Estimated by a model fitted to DFT

surrogate r2SCAN+rVV10 gives tetragonal SnO₂ (100) on an orthorhombic InI (001) substrate a work of interfacial separation of 0.57 J/m².

surrogate r2SCAN+rVV10 predicts that tetragonal FeNi (100) on an orthorhombic CsCuO (010) substrate (remark: this method failed a lab check: work of separation) has a work of interfacial separation of 0.49 J/m².

surrogate r2SCAN+rVV10 predicts that TiN (001) on a Ta₂O₅ (111) substrate (remark: this method failed a lab check: a work of adhesion's change between two substrates) has a work of separation (WoS) of 1.1 J/m².

surrogate r2SCAN+rVV10 predicts that cubic MgAu (110) on a rutile RuO₂ (101) substrate has a work of interfacial separation of 2.18 J/m².

surrogate r2SCAN+rVV10 predicts that bcc Ta (100) on a trigonal BaMg₂As₂ (0001) substrate (remark: this method failed a lab check: work of separation) has a work of interfacial separation of 1.89 J/m².

surrogate r2SCAN+rVV10 predicts that orthorhombic BaPd (010) on a hexagonal La₁₀Si₈O₃ (10-10) substrate has a work of interfacial separation of 1.05 J/m².

surrogate r2SCAN+rVV10 gives P4mm BaTiO3(210) on R-3m CdCl2(0001) a work of interfacial separation of 0.33 J/m².

surrogate r2SCAN+rVV10 gives β-W (100) on a B20 PdGa (110) substrate a work of interfacial separation of 4.18 J/m².

surrogate r2SCAN+rVV10 predicts that tetragonal Bi₂OS₂ (001) on a tetragonal K₂PtCl₄ (111) substrate has a work of interfacial separation of 0.22 J/m².

surrogate r2SCAN+rVV10 gives hexagonal Pt₂B (0001) on a cubic MgS (100) substrate (remark: this method failed a lab check: work of separation) a work of interfacial separation of 1.35 J/m².

surrogate r2SCAN+rVV10 gives Co(0001) on N-ended Ti3AlN(111) (antiperovskite structure) (remark: this method has passed no lab check, and failed one on pairs that react) a work of separation (WoS) of 3.69 J/m².

surrogate r2SCAN+rVV10 predicts that tetragonal Nb₃B₂ (110) on a fluorite-type HgF₂ (110) substrate (remark: this method failed a lab check: work of separation) has a work of interfacial separation of 4.89 J/m².

surrogate r2SCAN+rVV10 predicts that cubic YMg (110) on a tetragonal CuGaTe₂ (110) substrate (remark: this method failed a lab check: work of separation) has a work of interfacial separation of 1.75 J/m².

surrogate r2SCAN+rVV10 predicts that Sb (0001) on a B-terminated TiB₂ (0001) substrate (remark: this method has passed no lab check, and failed one on pairs that react) has a work of separation (WoS) of 1.4 J/m².

surrogate r2SCAN+rVV10 predicts that Ce (111) on a Mo-terminated Mo₃Si (110) substrate (remark: this method has passed no lab check, and failed one on pairs that react) has a work of separation (WoS) of 3.76 J/m².

surrogate r2SCAN+rVV10 gives rhombohedral MgPdF₆ (01-12) on an orthorhombic AlGaN₂ (010) [wurtzite (10-10)] substrate a work of interfacial separation of 1.21 J/m².